# Values estimated by a neural network for real and hypothetical materials (not calculations)

Pb<sub>0.5</sub>Sr<sub>0.5</sub>TiO<sub>3</sub>/BiSc<sub>0.75</sub>Al<sub>0.25</sub>O<sub>3</sub> heterostructure, pseudomorphic on KNbO<sub>3</sub>(001) by an ML model of a dielectric-dependent hybrid+SOC (remark: this method failed a lab check) => valence band discontinuity ΔE<sub>v</sub> (positive if higher in the first layer) 0.11 eV
MgScFe<sub>2</sub>Sn<sub>2</sub> (I-43m, No. 217), single Fe ↔ Sn site swap, charge: 0 by ML-DFT (r2SCAN) => site-exchange energy for two neighboring atoms 1.81 eV
ML WSe<sub>2</sub> in contact with Mo (110) by ML-r²SCAN+rVV10 with HSE06 band edges (remark: this method failed a lab check) => Schottky barrier height for electrons 0.74 eV
Ti<sub>4</sub>Ga<sub>2</sub>CN (P-3m1, No. 164) by ML-DFT (r2SCAN) => predicted band gap 0.00 eV
LuSi deposited on H-terminated diamond (100) by ML-r²SCAN with HSE06 band edges (remark: this method failed a lab check) => Schottky barrier height for electrons 4.20 eV
amorphous Zr59La28Ta13 oxide by ML-r²SCAN+rVV10 (remark: a learned potential made the glass) => density (d) 6.12 g/cm³
SrCaSn<sub>2</sub>O<sub>6</sub> (P-42<sub>1</sub>m, No. 113) by ML-DFT (r2SCAN) => hole effective mass 2.79 m_e
Sc4Ru4Te (P4/nmm) by ML-DFT (r2SCAN) => modulus of elasticity in shear 56 GPa
Ba<sub>4</sub>OSe<sub>2</sub>S(011) surface (Imma, No. 74) by ML-r²SCAN+rVV10 => surface energy γ 0.60 J/m²
InTaO<sub>4</sub> (010) (wolframite structure)/V (110) interface by ML-r²SCAN+rVV10 with HSE06 band edges => Schottky barrier height for electrons 1.08 eV
Ga<sub>4</sub>SnO<sub>7</sub> (Pmn2<sub>1</sub>, No. 31), Nb<sub>Sn</sub> by ML-r²SCAN with HSE06 band edges (remark: further charges may be stable) => (+/0) charge transition level above the VBM 2.73 eV
NaTaO<sub>3</sub>/KNbO<sub>3</sub> heterostructure, pseudomorphic on Ba<sub>0.5</sub>Pb<sub>0.5</sub>Sn<sub>0.5</sub>Ti<sub>0.5</sub>O<sub>3</sub>(001) by an ML model of a dielectric-dependent hybrid+SOC (remark: this method failed a lab check) => valence band discontinuity ΔE<sub>v</sub> (positive if higher in the first layer) -0.20 eV
RbPt<sub>2</sub>IrSe<sub>6</sub> (C2/m, No. 12) by ML-r²SCAN+rVV10 => modulus of elasticity in shear 17.5 GPa
Nb12Al7Ga7Si34W12 (Amm2) by ML-DFT (PBEsol) => bulk modulus B<sub>0</sub> 190 GPa
amorphous Hf0.8Ca0.2O1.8 on InGaAs2 by ML-r²SCAN with hybrid band edges (remark: a learned potential made the glass; this method failed a lab check) => conduction band discontinuity ΔE<sub>c</sub> (positive if higher in the insulator) 2.99 eV
Ge4Mn3 (R-3m), (11-20) surface by ML-DFT (PBEsol) => surface energy γ 1.52 J/m²
As<sub>37</sub>Te<sub>36</sub>Se<sub>14</sub>Si<sub>13</sub> glass by an ML model of a learned potential => mass per unit volume 4.55 g/cm³
Ga<sub>0.875</sub>In<sub>0.125</sub>N/ZnO heterostructure, pseudomorphic on GaN(10−10) by ML-HSE06+SOC (remark: this method failed a lab check) => valence band discontinuity ΔE<sub>v</sub> (positive if higher in the first layer) 0.05 eV
AgIn<sub>2</sub>AsS<sub>2</sub> (I-4m2, No. 119) by ML-GW (G₀W₀@r²SCAN) => predicted band gap 0.68 eV
Co<sub>5</sub>CrO<sub>8</sub> (R-3m, No. 166) by ML-r²SCAN+U => average electron effective mass 2.55 m_e
Ca<sub>3</sub>Al<sub>2</sub>As<sub>2</sub> (Immm, No. 71), single Al ↔ As site swap, charge: 0 by ML-DFT (r2SCAN) => site-exchange energy for two neighboring atoms 1.34 eV
SrGa<sub>6</sub>CoS<sub>11</sub>(102) surface (I-42m, No. 121), from the bulk band edges by ML-hybrid DFT (HSE06) => ionization energy 6.86 eV
ZnGa<sub>2</sub>O<sub>4</sub> (001) (spinel structure)/Cd (0001) interface by ML-r²SCAN+rVV10 (remark: this method failed a lab check) => interface separation energy 0.76 J/m²
titanium dioxide (I4<sub>1</sub>/amd, No. 141), Cl<sub>i</sub> by an ML model of the study of a defect (r²SCAN, against HSE06's band edges) (remark: further charges may be stable) => defect formation energy (DFE) with E<sub>F</sub> at the center of the band gap, under defect-favoring growth conditions 4.73 eV
Ca<sub>2</sub>ZrSc<sub>2</sub>Sb<sub>2</sub>C<sub>2</sub>(011) surface (F222, No. 22) by ML-DFT (r2SCAN) => r2SCAN-calculated fluorine adsorption energy ΔE_F -2.77 eV
K<sub>3</sub>MnI<sub>5</sub> (I4/mcm, No. 140) by ML-r²SCAN+U+rVV10 => modulus of elasticity in shear 7.2 GPa
Ti<sub>0.59</sub>Si<sub>0.41</sub>O<sub>2</sub> glass by ML-DFT (r2SCAN) (remark: a learned potential made the glass) => form. energy -2.93 eV/atom
strontium tellurate (I4<sub>1</sub>md, No. 109) by ML-hybrid DFT (HSE06) => predicted band gap 2.63 eV
WO<sub>3</sub>-SiO<sub>2</sub>-Al<sub>2</sub>O<sub>3</sub> glass (27.8 mol% SiO<sub>2</sub> and 11.1 mol% Al<sub>2</sub>O<sub>3</sub>, balance WO<sub>3</sub>) by ML-DFT (r2SCAN) (remark: a learned potential made the glass) => DC dielectric constant 6.80
cadmium silicon phosphide (I-42d, No. 122), Li<sub>Cd</sub> by ML-hybrid DFT (HSE06) (remark: further charges may be stable) => (0/-) charge transition level above the VBM 0.02 eV
Sn5TlGa (P4/mmm) by ML-DFT (r2SCAN) => resistivity ρ at 300 K 23.2 μΩ-cm
Y4PdZn3 (Pmm2) by ML-DFT (r2SCAN) => intraband plasma frequency 3.19 eV